Approximate values: calculated results with some random noise added.

Applied to F on O's site next to interstitial H in HfSiO4 (I41/amd), approximate HSE06 hybrid DFT gives the metastable transition level below conduction band (+1/0) as 5.0 eV.
Approximate r2SCAN meta-GGA | the In0.25Ga0.75As/GaAs(001) heterojunction | conduction band offset (In0.25Ga0.75As less GaAs) | -0.4 eV
For Li on Mg's site next to interstitial H in MgO (Fm-3m), the approximate HSE06 hybrid DFT binding energy (positive if they attract) (Fermi level at the valence band's top) is 1.1 eV.
Checked the approximate HSE06 hybrid DFT metastable transition level below conduction band (+1/0) for the Va_As-Si_Al associate in AlAs (remark: Si_Al–v_As can rearrange into a lower defect) and got 1.6 eV.
The approximate r²SCAN+rVV10 with HSE06 band edges functional places the conduction offset (film less substrate) for Ibam Ba2ZnAs2(110) on P42/mnm MgF2(110) at -0.67 eV.
For a system consisting of Bi_Si at the GaP/Si(001) heterointerface (incorporated dose: 0.84x10^14 at/cm2), the approximate r2SCAN meta-GGA segregation energy (from the interior of Si) is 0.06 eV.
The binding energy (positive if they attract) (between neutral defects) that approximate HSE06 hybrid DFT assigns to Y on Sn's site next to a vacancy of O in α-SnO (P4/nmm) (remark: Y_Sn–v_O(+1) has rearranged away from the named sites) is about 0.2 eV.
With the approximate r2SCAN meta-GGA functional, the segregation energy (from the interior of In0.5Al0.5As) for an interstitial fluorine atom at the interface of In0.5Al0.5As grown on (001)-oriented InP (incorporated dose: 0.72x10^14 at/cm2) works out to 0.0 eV.
We consider migration of the F interstitial in C54 TiSi2 (Fddd), for which the approximate r2SCAN meta-GGA upper bound on the migration barrier (in all three dimensions) is 0.51 eV.
The approximate r²SCAN+rVV10 with HSE06 band edges value of the electron barrier from the lower sheet into the upper for BN on Mo0.5W0.5S2 is about 3.07 eV.
